Estimates from a network trained on simulations for possibly hypothetical materials.

Calculations on a (107)-oriented Al3V surface (I4/mmm) with ML-r²SCAN+rVV10 yield an E_vac − EF of 4.4 eV.

Calculations on Ca5Mg2P2Pd6 (P3) with ML-DFT-r2SCAN yield an estimated band gap Eg of 0.0 eV.

Calculations on neutral V_U in NaU(SO4)2·H2O (P3221) (U-rich conditions) with ML-r²SCAN+U yield an E_f of 6.5 eV.

With ML-DFT-r2SCAN, we obtain for Tc solute in Ti at 550 K a grain boundary segregation free energy of -0.4 eV.

Calculations on CoCr8Ra3Rb48 (P21/m) with ML-r²SCAN+rVV10 yield an estimated band gap Eg of 0.0 eV.

With ML-DFT-r2SCAN, we obtain for Ca8Cs3H28Rb9 (I4cm) a bulk modulus B0 of 21 GPa.

Calculations on LiMgInF6 (P-1) with ML-DFT-r2SCAN yield a mh* of 10 m₀.

Calculations on the (010) surface of Cu(NO3)2 (Ccce) with ML-r²SCAN+D4 yield an E_vac − E_VBM of 7.6 eV.

With ML-r²SCAN+rVV10, we obtain for amorphous Sb62Zr38 oxide (remark: a learned potential made the glass) a ΔEf of -2.3 eV/atom.

With ML-DFT-r2SCAN, we obtain for a (010)-oriented CrCu3MnSnZr2 surface (C2221) a surface formation energy of 1.7 J/m^2.

With ML-DFT-r2SCAN, we obtain for the (001) surface of Ba2(O2)F2 (C2/m) a surface formation energy of 0.4 J/m^2.

Calculations on B6Be5Li8O18 (P21) with ML-DFT-HSE06 yield an estimated band gap Eg of 7.8 eV.

With ML-DFT-HSE06, we obtain for S_F in BF2KO3Zn2 (R32) (remark: further charges may be stable) a donor level (+1/0) above Ev of 1.2 eV.

Calculations on Bi4Er2Se5SiTe6 (P-1) with ML-r²SCAN+rVV10 (remark: 4f levels left out) yield an estimated band gap Eg of 0.9 eV.

With ML-DFT-r2SCAN, we obtain for amorphous Pb40Te33Ba27 oxide (remark: a learned potential made the glass) a static dielectric constant of 15.

With ML-DFT-HSE06, we obtain for AlZn2Ag3SnPd5 (Pm) an estimated band gap Eg of 0.0 eV.

Calculations on Ca7Mg(O2)8 (P1) with ML-DFT-r2SCAN yield a bulk modulus B0 of 98 GPa.

Calculations on neutral V_Nd in Cs3NdO6Sb2 (Pmn21) (Nd-rich conditions) with ML-DFT-r2SCAN yield an E_f of 11.5 eV.

Calculations on V_O in BaO2Sr (Pnma) with ML-DFT-HSE06 (remark: further charges may be stable) yield a donor level (+1/0) above Ev of 3.6 eV.

With ML-DFT-PBEsol, we obtain for neutral V_Ga in As2GaNi7 (I4/mmm) (Ga-rich conditions) an E_f of 2.8 eV.

With ML-DFT-r2SCAN, we obtain for Ta5Si3 on top of β-Ga2O3(001) an interface energy of 1.1 J/m^2.

With ML-DFT-r2SCAN, we obtain for CuAl3O6 (P2/m) an electronic dielectric permittivity εel (r2SCAN meta-GGA) of 5.2.

Calculations on amorphous Ge29Se40S20Te11 with ML-r²SCAN+rVV10 (remark: a learned potential made the glass) yield a density ρ of 3.9 g/cm³.

Calculations on a (112)-oriented Se5Y2 surface (Cmcm) with an ML model of the study of adsorption in HSE06+D4 (starting from r²SCAN's structures) yield a ΔE_ads(OH) at the HSE06-D4 level of -0.1 eV.